ML-r2SCAN meta-GGA predicts that LiCo4FeSe8 (No. 216) has an estimated band gap of 0.34 eV.